# Approximate values from a learned model for real and hypothetical materials (not calculations)

Calculations on Cs2GeSe3 (C2/m) with ML-r2SCAN+rVV10, quasi-harmonic to first order yield a r2SCAN-calculated average linear thermal expansivity at T = 300 K of 28.1 ×10⁻⁶ K⁻¹.
Calculations on Mg2IrAs (Aem2) with ML-r2SCAN+rVV10 yield an estimated energy gap of 0.00 eV.
With ML-HSE06, we obtain for Mg8TiNb4Ge3N4O20 (R3m) an electronic contribution to the dielectric constant of 4.33.
With ML-r2SCAN, we obtain for a MnSb/amorphous ZrO2 stack, with 7 interfacial O atoms per nm² (remark: a learned potential made the glass) an unrelaxed interfacial separation energy per unit area of 2.31 J m-2.
With ML-HSE06 + SOC, we obtain for the SiGe (Ge fraction 0.25)/In0.1875Al0.625Ga0.1875P interface grown on GaAs(001) (remark: this method failed a lab check) a valence band offset ΔEv (positive if lower in In0.1875Al0.625Ga0.1875P) of 0.74 eV.
Calculations on V_O^{×} in NH4NaMnP2O7·3H2O (Cc) (O-rich) with ML-r2SCAN+U yield a formation enthalpy of 3.66 eV.
With ML-r2SCAN, we obtain for non-crystalline Ge0.28Te0.28Se0.17S0.27 (remark: a learned potential made the glass) a static relative permittivity of 11.2.
With ML-r2SCAN+rVV10, we obtain for Re and S on each other's sites in ReTeS (F-43m) (charge: 0) an antisite pair formation energy (nearby sites) of 5.46 eV.